Estimated by a model fitted to DFT

Within ML-HSE, the complex formed by a sulfur dopant on an oxygen site and a strontium dopant on a hafnium site in polar orthorhombic HfO2 in Pca2_1 is found to have a pairing energy (S_O (q = -1) + Sr_Hf (q = -2) → (S_O–Sr_Hf) (q = -3), energy released on pairing) of 0.2 eV.